Read every value below as a machine-learned estimate of what the stated method would give, not as a calculation or measurement. Some random noise has been added.

Method: ML-predicted DFT-r2SCAN; property: dopant segregation energy (best interface site relative to the semiconductor interior, negative if the interface is preferred); structure: a single Cr interstitial at the Si₀.₆Ca₀.₄O₁.₁₆N₀.₂₉/SiGe(100) interface (remark: an idealized interface; a learned potential made the glass); value: about -0.7 eV.
The relaxed work of adhesion obtained with ML-predicted DFT-r2SCAN for the CuAu(101)-on-rock salt-type TaC(001) interface carrying 5.0 atoms/nm² of C (remark: not checked against measurements) is 1.5 J m⁻².
As for the Sn(100)/α-MoB-type WB(110) stack with 8.9e14 atoms/cm² of H between the layers (remark: this method has passed no lab check, and failed one on pairs that react), the relaxed work of separation (impurity left on the energetically preferred surface) with ML-predicted r²SCAN+rVV10 comes out at 0.9 J m⁻².
In this work, the segregation energy (energy change on moving the dopant from inside the semiconductor to its most stable interface site) for one Ni atom in an interstitial position sitting between the NbGe₂ film and the Si(111) surface (remark: an idealized interface) at the ML-predicted DFT-r2SCAN level is -1.81 eV.
Property: interstitial-to-cluster binding energy; system: Si containing an extra Nb atom between lattice sites attached to the dopant-decorated vacancy As4V (remark: all defects neutral); ML-predicted DFT-HSE06 value: about 0.9 eV.
The ML-predicted DFT-HSE06 value of the E_bind (isolated defects minus complex) for neutral defects for a complex of a Br substitutional on As and a Cl substitutional on As in zinc-blende GaAs (F-43m) is 0.0 eV.
We report the ML-predicted DFT-r2SCAN interfacial dopant segregation energy for a single Mo interstitial placed at the Cr (bcc)-on-SiGe(100) interface (remark: an idealized interface) as about -2.0 eV.
For the segregation energy (energy change on moving the dopant from inside the semiconductor to its most stable interface site) of the La₂Ni₃ (relaxed from COD 1540869)/Si(110) interface with a single Au interstitial (remark: an idealized interface), ML-predicted DFT-r2SCAN yields -3.6 eV.
This section concerns the Au(Mg)–Ge(Mg) pair in MgO, whose complex binding energy for neutral pair from neutral constituents (energy released on pairing) in ML-predicted DFT-HSE06 is about 4.6 eV.
We report the ML-predicted DFT-HSE06 complex binding energy (positive = bound) for neutral defects for N on the O site paired with Na on the Ge site in rutile germanium oxide as 1.1 eV.
In ML-predicted DFT-r2SCAN, the best-site segregation energy associated with one Mg atom in place of a host Si atom at the boundary between Si(100) and a film of Au₃Cu (relaxed from COD 1510492) (remark: an idealized interface) is -2.4 eV.
The entry for a vacancy decorated with two Te on adjacent substitutional sites in diamond-cubic Ge (Fd-3m, cubic) (remark: all defects neutral) records the ML-predicted DFT-HSE06 total cluster binding energy as about 4.62 eV.
In ML-predicted DFT-HSE06, the E_bind for neutral pair from neutral constituents (energy cost of separating the pair) associated with a defect pair of a fluorine interstitial defect and a hydrogen interstitial defect in BN (F-43m, cubic) is 4.0 eV.
